Output of a DFT surrogate for materials that may not exist

ML-r²SCAN run on SrGeSe2 (Cc), (010) surface, from the bulk band edges finished: ionization potential = 4.52 eV
ML-r²SCAN run on Rb₃DyV₂O₈ (P-3m1, no. 164), (0001)-oriented surface (remark: 4f levels left out) finished: ionization potential = 6.07 eV
an ML model of the study of adsorption in HSE06 (starting from r²SCAN+rVV10's structures) run on zinc indium selenide (ZnIn₂Se₄) (I-4, no. 82), (103)-oriented surface finished: adsorption energy of O by HSE06 = 2.07 eV
ML-r²SCAN run on Al15HgIn4 (P4/mmm), (112) surface finished: surface energy = 0.67 J/m2
ML-r²SCAN with hybrid band edges run on a-Ba₀.₈Hf₀.₂O₁.₂ gate dielectric on silicon (remark: a learned potential made the glass; this method failed a lab check) finished: electron barrier = 1.06 eV
ML-HSE06+SOC run on AlAs0.75Sb0.25/InP on InP(001) (remark: this method failed a lab check) finished: electron barrier from the first layer into the second = -0.43 eV
ML-r²SCAN run on crystalline Au3RuC4 on amorphous Al2O3 (remark: a learned potential made the glass; this method failed a lab check) finished: effective work function = 4.62 eV
ML-r²SCAN run on ScTaP₂ (P4/mmm, no. 123), neutral P monovacancy (V_P), P-rich finished: formation energy = 2.42 eV
ML-r²SCAN run on Tm3AuO6 (C2/m) finished: bulk modulus = 160 GPa
ML-r²SCAN+rVV10 with HSE06 band edges run on Zr(0001) on ZrO2(001) (baddeleyite structure) finished: electron barrier = 0.85 eV
ML-r²SCAN run on Li2ErScHg2Sb4 (P-3m1) finished: bulk modulus = 49.2 GPa
ML-r²SCAN run on ScZnGaAl (Pmmm, no. 47) finished: formation energy = -0.49 eV/atom